{"formula": "amorphous Si85La15 oxynitride with 26% N", "xc": "ML-r2SCAN+rVV10", "remark": "a learned potential made the glass", "E [GPa]": 100}
{"formula": "C₁₃H₁₂BrN₃O₄", "sg": "No. 15", "xc": "ML-r2SCAN+rVV10", "electron effective mass m* [m₀]": 8}
{"formula": "P63/mmc Mg(0001) on P63/mmc Li3P(0001)", "xc": "ML-r2SCAN+rVV10 with HSE06 band edges", "remark": "this method failed a lab check", "n-type SBH [eV]": 0.1}
{"formula": "monolayer MoS2 on Mg(10-10)", "xc": "ML-r2SCAN+rVV10", "work of separation without relaxation [J/m2]": 0.7}
{"formula": "K₂Li₂PH₆N₅", "sg": "No. 33", "xc": "ML-DFT (r2SCAN)", "static k value": 7}
{"formula": "Cr₂SSe₂", "sg": "No. 36", "xc": "ML-r2SCAN+rVV10", "shear modulus G [GPa]": 44}
{"formula": "AlPO₄ (0001) deposited on NaTmS₂ (0001)", "xc": "ML-r2SCAN+rVV10", "remark": "this method failed a lab check", "ideal work of separation (W_sep) [J/m2]": 1.4}
{"formula": "Ta3CS3", "sg": "P21/m", "xc": "ML-DFT (r2SCAN)", "room-temperature resistivity [μΩ·cm]": 92}